Calculated results with some random noise added

## germanium, nearest-neighbor pair of a F_i interstitial and a missing germanium atom
approximate HSE06 results
0/-1 ionization level above the VBM: 0.53 eV

## CuAu-type InGaAs2, S substituting for As paired with an In vacancy, an ordered alloy
approximate HSE06 results
0/-1 level relative to the VBM: 0.49 eV